Output of a DFT surrogate for known or invented materials (not calculations).

Calculations on nickel monoaluminide (110)/zinc antimonate (100) with ML-r2SCAN+rVV10 with HSE06 band edges (remark: this method failed a lab check) yield a barrier height ΦBn of -0.45 eV. Calculations on Pmmn Ag3Sn(100) on R-3c Al2O3(0001), fit 4 with ML-r2SCAN+rVV10 with HSE06 band edges (remark: this method failed a lab check) yield a barrier height ΦBn of 4.95 eV. Calculations on Fm-3m TaC(100) on R-3m BaNiF6(11-20) with ML-r2SCAN+rVV10 with HSE06 band edges (remark: this method failed a lab check) yield a barrier height ΦBn of 0.51 eV. With ML-r2SCAN+rVV10 with HSE06 band edges, we obtain for vanadium (100)/scandium niobate (010), lattice match 2 (remark: this method failed a lab check) a barrier height ΦBn of 0.79 eV. Calculations on NbIr3 (111)/CaMg2Sb2 (0001) with ML-r2SCAN+rVV10 with HSE06 band edges (remark: this method failed a lab check) yield a barrier height ΦBn of 0.35 eV. With ML-r2SCAN+rVV10 with HSE06 band edges, we obtain for platinum (111)/cadmium tin phosphide (100) (remark: this method failed a lab check) a barrier height ΦBn of 0.51 eV. With ML-r2SCAN+rVV10 with HSE06 band edges, we obtain for molybdenum (111)/cadmium diphosphide (010) (remark: this method failed a lab check) a barrier height ΦBn of 1.11 eV. With ML-r2SCAN+rVV10 with HSE06 band edges, we obtain for tungsten disilicide (110)/zinc selenide (110) (remark: this method failed a lab check) a barrier height ΦBn of 0.80 eV.